{"compound": "CaYMg", "space_group": "P4/nmm", "method": "ML-r²SCAN", "plasma frequency [eV]": 2.6}
{"compound": "Ba2TaIn3Ag2Au2", "space_group": "R3m", "method": "ML-r²SCAN", "plasma frequency [eV]": 3.1}
{"compound": "Al₂GaIr₃Na", "space_group": "#189", "method": "ML-r2SCAN+rVV10", "plasma frequency [eV]": 4.5}
{"compound": "Sn₂Al₆Sc₁₂ZrY₃", "space_group": "#44", "method": "ML-r²SCAN", "plasma frequency [eV]": 1.7}
{"compound": "Ni₂Se₃", "space_group": "#12", "method": "ML-r²SCAN", "plasma frequency [eV]": 2.8}
{"compound": "Ag₂La₃S", "space_group": "#164", "method": "ML-r²SCAN", "plasma frequency [eV]": 2.8}
{"compound": "Zn₂MnHf", "space_group": "#160", "method": "ML-r²SCAN", "plasma frequency [eV]": 3.2}
{"compound": "Ce₃Al₄In₈NiSb₃Rh₂", "space_group": "#123", "method": "ML-r2SCAN+rVV10", "plasma frequency [eV]": 2.8}
{"compound": "Al₅CrY", "space_group": "#123", "method": "ML-r²SCAN", "plasma frequency [eV]": 3.9}
{"compound": "Ti₁₂GePd₁₆Pt₄", "space_group": "#12", "method": "ML-r²SCAN", "plasma frequency [eV]": 2.1}
{"compound": "PdLu₂Si₃", "space_group": "#51", "method": "ML-r²SCAN", "plasma frequency [eV]": 3.2}
{"compound": "SnNiLa₂", "space_group": "#62", "method": "ML-r2SCAN+rVV10", "plasma frequency [eV]": 1.3}
{"compound": "Ni₉Cu₉Hf₄Ba₂", "space_group": "#162", "method": "ML-r²SCAN", "plasma frequency [eV]": 2.9}
{"compound": "V₂NiSe₅", "space_group": "#147", "method": "ML-r2SCAN+rVV10", "plasma frequency [eV]": 1.2}
{"compound": "AuCuLa", "space_group": "#187", "method": "ML-r²SCAN", "plasma frequency [eV]": 4.8}
{"compound": "Cu₂AgSiSe₄", "space_group": "#121", "method": "ML-r²SCAN", "plasma frequency [eV]": 2.3}
{"compound": "CuIrTi₆", "space_group": "#12", "method": "ML-r²SCAN", "plasma frequency [eV]": 2.5}
{"compound": "Ca8P3As", "space_group": "C222", "method": "ML-r2SCAN+rVV10", "plasma frequency [eV]": 1.1}
{"compound": "In₂Au₈Sb", "space_group": "#2", "method": "ML-r²SCAN", "plasma frequency [eV]": 5.3}
{"compound": "Sm3Mg5Co12Si3B3", "space_group": "P4mm", "method": "ML-r²SCAN", "plasma energy in r2SCAN [eV]": 2.3}
{"compound": "SnTa₈Pt₃", "space_group": "#160", "method": "ML-r²SCAN", "plasma frequency [eV]": 2.3}
{"compound": "AuCuSr₃", "space_group": "#12", "method": "ML-r²SCAN", "plasma frequency [eV]": 2.6}
{"compound": "Hf7Ga2Ti", "space_group": "I4/mmm", "method": "ML-r²SCAN", "plasma frequency [eV]": 2.9}
{"compound": "Sc₃Zn₆B₂Rh₄", "space_group": "#115", "method": "ML-r²SCAN", "plasma frequency [eV]": 3.5}